formula	symmetry	theory	remark	result
TaN (110) contact to monolayer WSi₂N₄	-	ML-r2SCAN+rVV10 with HSE06 band edges	this method failed a lab check	Schottky barrier to the conduction band 0.46 eV
InLa₃Se₆	R3̄, rhombohedral	ML-HSE06 hybrid DFT	-	estimated band gap 2.22 eV